# ML estimates for possibly hypothetical materials (not first-principles results)

crystal & symmetry & method & estimated VBM–CBM gap [eV] \\
\hline
ZrKRb₂TeBrF₄ & I4mm, #107 & ML-HSE06 & 4.03 \\